A fitted model's guesses for possibly hypothetical materials (not calculations)

At the ML-r²SCAN level, uranyl sulfate in C2/c, No. 15 shows an ε∞ of 3.14.

At the ML-HSE level, potassium scandium molybdate in C2/c, No. 15 shows an ε∞ of 3.51.

According to ML-HSE, HfTh2Ge3F24 in P3m1, No. 156 has an ε∞ of 2.13.

According to ML-r2SCANh, CaZn(CN2)2 in C2, No. 5 has an ε∞ of 3.47.

According to ML-r²SCAN, Ra3Sc2O6 in I4/mmm, No. 139 has an ε_elec from r2SCAN of 4.17.

At the ML-r²SCAN level, LiAl6Cu3Au2S12 in Pmn21, No. 31 shows an ε_elec from r2SCAN of 5.99.

At the ML-r²SCAN level, Na3NbSe4 in P1, No. 1 shows an ε_elec from r2SCAN of 5.28.

According to ML-r²SCAN, BaSr2O3 in Fm-3m, No. 225 has an ε∞ of 3.60.

According to ML-HSE06, on the structure from r2SCAN+U, Sc3As2PO12 in Cmmm, No. 65 has an ε∞ of 3.67.

At the ML-HSE level, Na3Er2IrS6 in C2/m, No. 12 shows an ε∞ of 5.40.

According to ML-PBE0, CrIF5 in P-1, No. 2 has an ε∞ of 2.69.

According to ML-HSE, Al3TlGe6Se15S5 in C2/m, No. 12 has an ε∞ of 5.64.

At the ML-r²SCAN level, K2CaNb2O7 in I4/mmm, No. 139 shows an ε∞ of 4.20.

At the ML-r2SCAN and r2SCAN+rVV10 level, Mg2As2S6 in C2/m shows an ε∞ of 5.33.

According to ML-HSE, DyAgTe2 in P212121, No. 19 has an ε∞ of 9.1.

According to ML-r²SCAN, Ba9La2Th12O36 in Cm has an ε∞ of 4.02.

According to ML-r²SCAN, CsPS3 in Imm2, No. 44 has an ε∞ of 3.67.

At the ML-r2SCANh level, Li3TbTe3 in R-3 shows an ε∞ of 5.64.

According to ML-r2SCAN and PBEsol+U, Ni2Ge2Se4S in Pnma, No. 62 has an ε∞ of 14.3.

At the ML-r2SCAN+U and HSE06 level, BeB2C2 in P63/mmc, No. 194 shows an ε∞ of 7.42.

According to ML-HSE, LiHSO4 in P21/c has an ε∞ of 2.15.

At the ML-r²SCAN level, C6Ag2F4 in P21/c, No. 14 shows an ε_elec from r2SCAN of 3.42.

According to ML-HSE06, on the structure from r2SCAN+U, BiMg2VO6 in R3, No. 146 has an optical dielectric constant ε∞ calculated with HSE06 of 5.00.

According to ML-HSE, Pb4MgSeS4 in Pnma, No. 62 has an ε∞ of 9.9.